Surrogate-model predictions

## α-quartz silica in P3$_2$21, K$_\text{i}$–Cu$_\text{i}$ complex
ML-predicted HSE06 results
binding energy (positive if they attract) (Cu_i(+1) + K_i(+1) → Cu_i–K_i(+2)): -0.91 eV

## wurtzite aluminum nitride, B$_\text{i}$ migration, 1+ charge state
ML-estimated r2SCAN results
migration barrier: 1.28 eV